Surrogate-model predictions

m-hafnium oxide, Ba-Be pair (BaHf–BeHf) | surrogate HSE06 | association energy (Ba_Hf′ + Be_Hf′′ → (Ba_Hf-Be_Hf)′′′, > 0 is attractive): 1.46 eV